| Formula | Space group | Case | Theory | Migration barrier [eV] |
|---|---|---|---|---|
| PtO2 | P42/mnm | O migration by the vacancy mechanism, charge: -2, path: the easiest | ML-r2SCAN on a learned potential's paths | 2.44 |